Estimates, from a fitted model

Columns: ML-estimated transverse sound velocity [km·s⁻¹]; ML-estimated heat conductivity [W/(m K)]
F2 | 1.38 2.3
Nb8Ga3N5 | 3.72 11
Ti4.992Si2.416Ga0.0592Al0.5328 | 4.49 9
Cu2In0.01Ge0.99Se3 | 2.10 1.7
K3Sr3GaSb4 | 1.90 0.9
GeIn7RhS8 | 2.23 1.0
SrScC4N7 | 3.41 3.4
BiNi0.93Ru0.07P | 2.13 15
Sr3Mo2(GeO4)3 | 3.00 3.2
NdNiAs | 2.44 8
CSe2O | 1.38 2.6
Al0.72In0.28N | 4.72 20
Ho3Zr3Cr9Sn | 2.57 3.0
AsCl2.1Br0.9 [P2_12_12_1] | 1.29 0.76
La2Se2O7 | 2.52 2.3
AlBe [Pbca] | 5.3 110